Values estimated by a neural network for real and hypothetical materials.

With ML-r2SCAN, we obtain for CdGa4S7 (space group C2, monoclinic) an ε_inf of 5.35.
Calculations on Hf12BN17 (space group P1, triclinic) with ML-r2SCAN yield a r2SCAN-calculated ε_inf of 8.3.
Calculations on La2Tb2Sn3Se6S6 (space group P-1) with ML-r2SCAN yield an ε_inf of 7.97.
With ML-HSE06, we obtain for Cr2Ti6O15 (space group P2_12_12_1, orthorhombic) an ε_inf of 5.36.
With ML-r2SCAN+U+rVV10 and HSE06, we obtain for RbWS6 (space group C2/c, monoclinic) an ε_inf of 5.27.
Calculations on GeCN3H6I3 (space group P2_1/c, monoclinic) with ML-r2SCAN yield an ε_inf of 3.84.
Calculations on TlBiO2 (space group Cc, monoclinic) with ML-r2SCAN yield a r2SCAN-calculated ε_inf of 6.10.
Calculations on SrAg2SnO2S2 (space group C2, monoclinic) with ML-r2SCAN yield an ε_inf of 5.52.
Calculations on AcCrFe2SbO9 (space group P2_1, monoclinic) with ML-r2SCAN+U and HSE06 yield an ε_inf of 4.76.
Calculations on Rb3OBr (space group P63/mmc) with ML-r2SCAN and r2SCAN+rVV10 yield an ε_inf of 2.83.
Calculations on Ba4CaSn5O15 (space group R-3m, rhombohedral) with ML-HSE06, on the structure from r2SCAN yield an ion-clamped dielectric constant from the HSE06 hybrid functional of 3.99.
With ML-HSE06, we obtain for Na3CoO3 (space group P-1, triclinic) an ε_inf of 2.98.
With ML-r2SCAN and HSE06, we obtain for EuTiO3Br (space group C2/m) an ε_inf of 4.40.
Calculations on GaP3O9 (space group Cc) with ML-r2SCAN yield an ε_inf of 2.59.
With ML-r2SCAN+U and HSE06, we obtain for K4CaPu3O12 (space group Im-3m, cubic) an ε_inf of 4.46.
Calculations on Sn2S3 (space group Pnma, orthorhombic) with ML-r2SCAN yield a r2SCAN-calculated ε_inf of 8.9.
With ML-HSE06, we obtain for La2ZnPbO6 (space group R-3, rhombohedral) an ε_inf of 4.70.
With ML-HSE06, we obtain for SrCa2VBi2O12 (space group P-1) an ε_inf of 3.85.
Calculations on NaAlFeBO5 (space group P-1, triclinic) with ML-HSE06, on the structure from r2SCAN+U yield an ion-clamped dielectric constant from the HSE06 hybrid functional of 3.17.
Calculations on Sr2InTaO6 (space group C2/m, monoclinic) with ML-HSE06 yield an ε_inf of 3.89.
Calculations on BaNi2(VO4)2 (space group R-3, rhombohedral) with ML-r2SCAN+U and HSE06 yield an ε_inf of 4.05.
With ML-r2SCAN, we obtain for LaAlCd2As2SeS (space group C2/c, monoclinic) a r2SCAN-calculated ε_inf of 8.7.
With ML-r2SCANh, we obtain for BeCdGe2Sb4 (space group I-4, tetragonal) an ε_inf of 15.1.
With ML-r2SCAN, we obtain for ordered Ca0.25Sr0.75Se (space group Cmmm, orthorhombic) a r2SCAN-calculated ε_inf of 4.78.
With ML-r2SCAN, we obtain for SrBe2O3 (space group Cmc2_1, orthorhombic) a r2SCAN-calculated ε_inf of 3.16.
With ML-HSE06, on the structure from HSEsol, we obtain for CaCd3Ti2Sn2O12 (space group P1, triclinic) an ion-clamped dielectric constant from the HSE06 hybrid functional of 4.62.
With ML-HSE06, we obtain for Nd2Gd4Zr3O15 (space group P21) an ε_inf of 4.13.
With ML-HSE06, we obtain for Li3W2N5 (space group P-1, triclinic) an ε_inf of 5.42.
With ML-HSE06, on the structure from r2SCAN+U, we obtain for Mn3(AsO3)2 (space group Pnnm, orthorhombic) an ion-clamped dielectric constant from the HSE06 hybrid functional of 3.73.
With ML-r2SCAN, we obtain for HgGaAlGeAs4 (space group P-421m) a r2SCAN-calculated ε_inf of 13.5.
Calculations on Cs4NaCd2As15 (space group P6_322, hexagonal) with ML-HSE06 yield an ε_inf of 6.29.
With ML-r2SCAN and r2SCAN+rVV10, we obtain for TiGeO3Se (space group Cmc21) an ε_inf of 6.17.